Surrogate-model predictions

We ran estimated r²SCAN+rVV10 on P6/mmm TaB2(10-11) on Fm-3m Mg2Sn(111) (remark: this method failed a lab check: work of separation) and found that its work of separation is 1.3 J/m².

We ran estimated r²SCAN+rVV10 on P-4m2 CdZnTe2(001) [zincblende (100)] on Pm-3m PbTiO3(100) and found that its work of separation is 0.6 J/m².

We ran estimated r²SCAN+rVV10 on the ZrAl3(001) [I4/mmm]/Mo(110) [Im-3m] interface and found that its work of separation is 4.3 J/m².

When the Sc2C(0001) [P-3m1]/Rb2O(111) [Fm-3m] interface is calculated with estimated r²SCAN+rVV10 (remark: this method failed a lab check: work of separation), the work of separation is 0.5 J/m².

When the Pr2O3(0001) [P-3m1]/MgBr2(0001) [P-3m1] interface is calculated with estimated r²SCAN+rVV10, the work of separation is 0.4 J/m².

We ran estimated r²SCAN+rVV10 on the Pd3Te2(110) [Cmcm]/Ca2Sn(001) [Pnma] interface (remark: this method failed a lab check: work of separation) and found that its work of separation is 1.8 J/m².

We ran estimated r²SCAN+rVV10 on the Ba5Nb4O15(0001) [P-3m1]/FeSe2(001) [Pnnm] interface and found that its work of separation is 0.5 J/m².

We ran estimated r²SCAN+rVV10 on Pbcn V2C(010) on P-3m1 Er2O2Se(0001) (remark: this method failed a lab check: work of separation) and found that its work of separation is 2.4 J/m².